Estimates for ideal, clean interfaces

- Pm-3m ZrIr3(110) on P63/mmc InGaO3(11-20): ML-estimated r²SCAN+rVV10 (remark: this method failed a lab check: work of separation) separation work 2.58 J/m2
- film of cubic vanadium dihydride (110) on rhombohedral Zr3O(10-11): ML-estimated r²SCAN+rVV10 separation work 2.73 J/m2
- film of tetragonal Cu2CdSiTe4(001) on orthorhombic barium zinc oxysulfide (010): ML-estimated r²SCAN+rVV10 separation work 0.52 J/m2
- film of tetragonal diplatinum silicide (101) on titanium disilicide (010) [Cmcm]: ML-estimated r²SCAN+rVV10 separation work 3.41 J/m2
- film of orthorhombic Nb5B6(010) on cubic germanium(100): ML-estimated r²SCAN+rVV10 (remark: this method failed a lab check: work of separation) separation work 3.21 J/m2
- Pm-3m FeNi3(100) on C2/m Ni3Sn4(100): ML-estimated r²SCAN+rVV10 separation work 3.42 J/m2
- film of monoclinic CuAl(11-2) on cubic tin telluride (110): ML-estimated r²SCAN+rVV10 (remark: this method failed a lab check: work of separation) separation work 1.09 J/m2
- film of orthorhombic dicobalt silicide (100) on cubic lithium zinc nitride (110): ML-estimated r²SCAN+rVV10 (remark: this method failed a lab check: work of separation) separation work 3.02 J/m2
- film of tetragonal InGaAs2(100) [zincblende (110)] on trigonal magnesium iodide (01-11): ML-estimated r²SCAN+rVV10 separation work 0.26 J/m2
- Fm-3m TiN(100) on Pm-3m YMg(111): ML-estimated r²SCAN+rVV10 separation work 1.63 J/m2
- film of tetragonal TiGa3(001) on cubic molybdenum(111): ML-estimated r²SCAN+rVV10 separation work 4.21 J/m2
- film of cubic terbium monotelluride (100) on cubic cadmium sulfide (100): ML-estimated r²SCAN+rVV10 (remark: this method failed a lab check: work of separation) separation work 1.13 J/m2